Estimates for ideal, clean interfaces

Calculations on Pm-3m PaIr3(100) on P4/mmm MnPt(001) with ML-r²SCAN+rVV10 yield a work of separation per unit area of 6.27 J m⁻². With ML-r²SCAN+rVV10, we obtain for cubic GaP (111)B deposited on orthorhombic AgCuS (001) a work of separation per unit area of 2.11 J m⁻². With ML-r²SCAN+rVV10, we obtain for hexagonal Nb$_{4}$AlC$_{3}$ (0001) deposited on CuAu-I-type MnPt (001) a work of separation per unit area of 4.26 J m⁻². Calculations on β-DyH$_{2}$ (110) deposited on tetragonal CuGaTe$_{2}$ (110) with ML-r²SCAN+rVV10 (remark: this method failed a lab check: work of separation) yield a work of separation per unit area of 1.09 J m⁻². With ML-r²SCAN+rVV10, we obtain for body-centered cubic K (110) deposited on orthorhombic NbB (111) a work of separation per unit area of 1.02 J m⁻². Calculations on tetragonal Zr$_{2}$Ni (110) deposited on rhombohedral TlBiTe$_{2}$ (0001) with ML-r²SCAN+rVV10 (remark: this method failed a lab check: work of separation) yield a work of separation per unit area of 2.06 J m⁻². Calculations on Pt$_{3}$Sn (111) on ZrO$_{2}$ (101) (tetragonal zirconia structure) with ML-r²SCAN+rVV10 (remark: this method failed a lab check: a work of adhesion's change between two substrates) yield an interface separation energy of 0.93 J m⁻². With ML-r²SCAN+rVV10, we obtain for orthorhombic inverse perovskite Sr$_{3}$SiO (100) deposited on vacancy-ordered double perovskite Cs$_{2}$ZrCl$_{6}$ (110) a work of separation per unit area of 0.43 J m⁻².